Estimates, from a fitted model

Columns: ML-estimated band gap energy [electron-volts]; ML-estimated zero-frequency dielectric constant; ML-estimated enthalpy of formation [eV atom⁻¹]; ML-estimated Debye temperature [K]
Fe(AsO3)3 is 2.9 8.5 -1.45 400
Pb0.75Sr0.25Se is 0.8 95 -0.92 180
Sr1.8Mg0.2PtHfO6 is 2.6 18.1 -2.74 410
Sb0.1Bi0.9SeI is 1.3 42.5 -0.35 130
GdIO is 4.5 11.9 -2.96 200
SnCu1.65Ag0.35ZnSe4 is 1.0 12.3 -0.48 240
Sc2W2.99Te0.01O12 is 4.5 7.4 -2.69 290
Zn0.87Mn0.13O (zinc manganese oxide) is 3.3 8.9 -1.83 410
Cs3In2Br9 (cesium indium bromide) is 3.5 7.6 -1.57 120
Cu2Sb0.1As0.9S4 is 1.4 11.7 -0.21 270
Bi1.5Sb0.5TeSe2 is 0.20 152 -0.24 180
PrAgSe2 (praseodymium silver selenide) is 1.6 18.5 -1.41 210
SmYO3 (samarium yttrium oxide) (Pnma) is 5.5 22.3 -3.87 450
NaZn4Al5Se12 is 3.0 8.7 -1.04 250
NdNb0.6V0.4O4 (neodymium niobium vanadium oxide) is 3.8 16.0 -3.31 400
WSeO4 is 3.2 15.7 -1.56 270